Neural-network predictions for possibly hypothetical materials

We ran ML-HSE06 on amorphous Ge14Sb12S63Te11 (remark: a learned potential made the glass) and found that its predicted E$_g$ excluding tail states is 2.28 eV.
We ran ML-r2SCAN with HSE06's shift on a-Al$_{24.6}$Te$_{8.1}$B$_{5.8}$O$_{61.6}$ (remark: a learned potential made the glass; this method failed a lab check) and found that its predicted band gap energy by the Tauc method is 4.31 eV.
We ran ML-r2SCAN+rVV10 with HSE06 band edges on Fm-3m Cu(100) on Pnnm FeAs2(010) (remark: this method failed a lab check) and found that its Schottky barrier Φ$_n$ is 0.43 eV.
We ran ML-r²SCAN on InBP$_4$WO$_{16}$ (No. 128) and found that its predicted band-gap energy is 2.83 eV.
When KZrO(PO$_4$) (No. 33) is calculated with ML-r²SCAN, the conduction-band effective mass is 5.2 m_e.
When BL Sn$_3$AsTe$_4$I is calculated with ML-r2SCAN+rVV10 (remark: this method failed a lab check), the energy per unit area required to separate the layers is 0.306 J/m².
We ran ML-r2SCAN+rVV10 on the Pb(110)/1L WSi$_2$N$_4$ contact and found that its W$_{ad}$ (unrelaxed) is 0.29 J/m².
When the RuO$_2$(110)/1L MoSi$_2$N$_4$ contact is calculated with ML-r2SCAN+rVV10 with HSE06 band edges (remark: this method failed a lab check), the Schottky barrier Φ$_n$ is 1.49 eV.